LaNi2Al5 in Immm; ML-DFT (r2SCAN); bulk modulus K 102 GPa
amorphous S$_{0.74}$Sb$_{0.18}$Ga$_{0.08}$; ML-r²SCAN+D3 (remark: a learned potential made the glass); formation energy per atom -0.15 eV per atom
Al$_3$CuAs$_2$Te$_2$ in P$\bar{4}$m2, Cu/As site exchange, charge: 0; ML-DFT (r2SCAN); energy cost of swapping two nearby atoms 2.39 eV
AuTi/ZrO$_2$ gate stack; ML-DFT (r2SCAN) (remark: a learned potential made the glass); work of separation with slabs frozen at the interface geometry 3.03 J m-2
amorphous Si55Al38Ti7 oxide; an ML model of a learned potential; ρ$_{mass}$ 2.42 g/cc
Bi$_2$Ti in Pnma, (210) slab; an ML model of the study of adsorption in HSE06 (starting from r²SCAN's structures); OH adsorption energy (HSE06) -1.18 eV
Ni4Zn3Al in P4/mmm; ML-DFT (r2SCAN); bulk modulus K 172 GPa
SnFr$_2$Cl$_6$ in Fm$\bar{3}$m; ML-r²SCAN+rVV10 (remark: without LO-TO splitting); top zone-centre optical mode 299 1/cm